Estimates for ideal, clean interfaces

* Ni (001) on Ru-terminated caesium chloride-structured RuSi (111): surrogate r²SCAN+rVV10 (remark: this method has passed no lab check, and failed one on pairs that react) work of separation 3.92 J/m^2
* F-43m TiCoSb(110) on R-3m CuCrO2(1-102): surrogate r²SCAN+rVV10 work of separation 1.51 J/m^2
* PdAs2 (110)/Sc2C (0001) stack: surrogate r²SCAN+rVV10 work of separation 2.96 J/m^2
* cubic ZnS (110)/RbSmO2 (10-14) stack: surrogate r²SCAN+rVV10 work of separation 0.66 J/m^2
* Ir (111) on Ti-terminated 312 MAX-structured Ti3SiC2 (0001): surrogate r²SCAN+rVV10 (remark: this method has passed no lab check, and failed one on pairs that react) work of separation 6.11 J/m^2
* Zn (0001) on anti-rutile-structured Ti2N (110): surrogate r²SCAN+rVV10 (remark: this method has passed no lab check, and failed one on pairs that react) work of separation 2.77 J/m^2
* LaRu2 (100)/Pb (100) stack: surrogate r²SCAN+rVV10 work of separation 1.95 J/m^2
* CoSi2 (110)/MgSe (100) stack: surrogate r²SCAN+rVV10 (remark: this method failed a lab check: work of separation) work of separation 0.64 J/m^2
* Ge4As2Te7 (0001)/cubic ZrO2 (111) stack: surrogate r²SCAN+rVV10 work of separation 0.29 J/m^2
* orthorhombic perovskite BaTiO3 (100)/Zn2SnO4 (001) [spinel (100)] stack: surrogate r²SCAN+rVV10 work of separation 1.52 J/m^2
* P63/mmc K3As(0001) on P3121 GaAsO4(0001): surrogate r²SCAN+rVV10 work of separation 2.19 J/m^2
* Mg(0001) on NaCl(001) (rock salt structure): surrogate r²SCAN+rVV10 (remark: this method failed a lab check: a work of adhesion's change between two substrates) work of separation 0.2 J/m^2
* AuSn (0001)/tetragonal PbTiO3 (100) stack: surrogate r²SCAN+rVV10 (remark: this method failed a lab check: work of separation) work of separation 0.69 J/m^2
* Pnma MoGe2(101) on I-42d SiO2(110): surrogate r²SCAN+rVV10 (remark: this method failed a lab check: work of separation) work of separation 1.52 J/m^2
* P42/mnm CrO2(101) on Pnma PdSi(101): surrogate r²SCAN+rVV10 work of separation 1.83 J/m^2
* F-43m BAs(110) on C2/m BaBiO3(10-1): surrogate r²SCAN+rVV10 work of separation 2.1 J/m^2
* Fd-3m ZnGa2O4(100) on P-4m2 AlGaAs2(100) [zincblende (110)]: surrogate r²SCAN+rVV10 work of separation 2.52 J/m^2
* Fm-3m PtIn2(111) on C2/m Ga4GeO8(20-1): surrogate r²SCAN+rVV10 (remark: this method failed a lab check: work of separation) work of separation 0.7 J/m^2
* Nb3Ge (100)/CaO (100) stack: surrogate r²SCAN+rVV10 (remark: this method failed a lab check: work of separation) work of separation 1.35 J/m^2
* La10Si8O3 (10-10)/PbSb2O6 (11-20) stack: surrogate r²SCAN+rVV10 (remark: this method failed a lab check: work of separation) work of separation 2.7 J/m^2
* Co2AlSi2 (01-11)/AlGaN2 (010) [wurtzite (10-10)] stack: surrogate r²SCAN+rVV10 (remark: this method failed a lab check: work of separation) work of separation 2.05 J/m^2
* Pt (111)/TiGa3 (001) stack: surrogate r²SCAN+rVV10 work of separation 4.45 J/m^2
* MgSiN2 (010)/ilmenite-type CaSnO3 (0001) stack: surrogate r²SCAN+rVV10 work of separation 1.39 J/m^2
* P63/mmc Nb2AlC(0001) on P6/mmm LaCu2(10-11): surrogate r²SCAN+rVV10 work of separation 3.17 J/m^2
* Co2B (110)/AuSn (10-11) stack: surrogate r²SCAN+rVV10 work of separation 3.8 J/m^2
* MoSi2 (110)/TaAs (101) stack: surrogate r²SCAN+rVV10 work of separation 2.89 J/m^2
* LuIr2 (111)/Nb2Se (100) stack: surrogate r²SCAN+rVV10 work of separation 3.1 J/m^2
* AlN (0001)A/Rb2Te (111) stack: surrogate r²SCAN+rVV10 work of separation 0.89 J/m^2
* I41/amd Mo2N(100) on Im-3m Cr(110): surrogate r²SCAN+rVV10 work of separation 4.03 J/m^2
* I-42m Cu2CdGeSe4(001) on I4/mmm Ba2ZrO4(001): surrogate r²SCAN+rVV10 work of separation 0.76 J/m^2
* Al (001) on bixbyite-structured Sc2O3 (110): surrogate r²SCAN+rVV10 (remark: this method failed a lab check: a work of adhesion's change between two substrates) work of separation 1.1 J/m^2
* Ni2In3 (01-11)/Ac (100) stack: surrogate r²SCAN+rVV10 work of separation 2.04 J/m^2